ML-r²SCAN predicts that Ba2Sr6IrAu intermetallic (#225) has a predicted band gap E_g of 0.00 eV.
ML-r²SCAN predicts that Rb3Sc(PO4)2 (#147) has a predicted band gap E_g of 5.08 eV.
ML-r²SCAN gives GaB2O5 (#140) a predicted band gap E_g of 0.28 eV.
ML-r²SCAN gives CoTeSe (#65) a predicted band gap E_g of 0.00 eV.